# Approximate values from a learned model for known or invented materials (not simulated directly)

Zr₇Cu₁₁Ag₂Au₂ (P4/nmm, tetragonal) by ML-r2SCAN → bulk elastic modulus 138 GPa
Ca₂MgZn₆CuAg₂ (Pmm2, orthorhombic) by ML-PBEsol → bulk elastic modulus 67 GPa
AgAl₇F₂₄ (P1̄, triclinic) by ML-r2SCAN → bulk elastic modulus 52 GPa
V₁₂GaAs₃ (Pmmm, orthorhombic) by ML-r2SCAN → bulk elastic modulus 195 GPa
SrCu₄Ir (I4/m, tetragonal) by ML-r2SCAN → bulk elastic modulus 108 GPa
Zr₂MoB₆ (P6/mmm, hexagonal) by ML-r2SCAN → bulk elastic modulus 263 GPa
AgZnScTe3 (P-1) by ML-r2SCAN → bulk elastic modulus 40.9 GPa
SrPd₂Bi₂ (P4/nmm, tetragonal) by ML-r2SCAN+rVV10 → bulk elastic modulus 76 GPa
Y6Ta3Ni9Pd4Rh9 (P3m1) by ML-r2SCAN → bulk elastic modulus 173 GPa
half-Heusler FeNiSb by ML-r2SCAN → bulk elastic modulus 125 GPa
Sr₂Pt₄SbAs₂ (I4̄m2, tetragonal) by ML-r2SCAN → bulk elastic modulus 103 GPa
Ba₂Si₂BiPb (P6₃/mmc, hexagonal) by ML-r2SCAN+rVV10 → bulk elastic modulus 40.5 GPa
Sc₃Rh₂RuSn₃ (P6̄2m, hexagonal) by ML-r2SCAN → bulk elastic modulus 128 GPa
Rb5ZrIn13As12 (R32) by ML-r2SCAN+rVV10 → bulk elastic modulus 39.5 GPa
Sc2Al2Se (P-6m2) by ML-r2SCAN → bulk elastic modulus 79 GPa
Sr₂Rh₄PtSn₃ (P4̄m2, tetragonal) by ML-r2SCAN → bulk elastic modulus 109 GPa